ML estimates.

Formula	Symmetry	Method	Result
Te5Nb2O12	Cc	ML-DFT-r2SCAN	E_coh per atom 4.7 eV atom⁻¹
PbHfF6	Cmme	ML-DFT-r2SCAN	estimated minimum vertical gap between the valence and conduction bands 6.0 eV